Machine-learning estimates, not calculations

crystal  method  remark  work of separation W_sep [J/m2]
Si-ended A15-structured V3Si(111) covered by Pb(111)  ML-estimated r2SCAN+rVV10  this method has passed no lab check, and failed one on pairs that react  1.91
film of cubic Ir(100) on cubic V3Ge(110)  ML-estimated r2SCAN+rVV10  -  6.88
film of orthorhombic IrGe(001) on tetragonal TaP(103)  ML-estimated r2SCAN+rVV10  -  2.22
film of hexagonal Zr(10-10) on orthorhombic NiSi(011)  ML-estimated r2SCAN+rVV10  -  5.07